Surrogate-model predictions

- m-zirconium(IV) oxide, defect pair of a potassium interstitial defect and barium substituting for zirconium (K_i–Ba_Zr): ML-predicted HSE06 (remark: shallow levels aren't counted) transition level (+/-) above E_v 1.45 eV
- monoclinic hafnium(IV) oxide, defect pair of a chromium interstitial defect and silicon substituting for oxygen (Cr_i–Si_O): estimated HSE06 (remark: shallow levels aren't counted) donor level (+/0) above E_v 3.11 eV
- HfZrO4 in Pc, vacancy of Hf next to a vacancy of Hf, an ordered alloy: estimated HSE06 (remark: shallow levels aren't counted) triple acceptor level (2-/3-) above E_v 2.04 eV
- hexagonal gallium mononitride, defect pair of a fluorine interstitial defect and nickel substituting for gallium (F_i–Ni_Ga): estimated HSE06 (remark: shallow levels aren't counted) donor level (+/0) above E_v 0.41 eV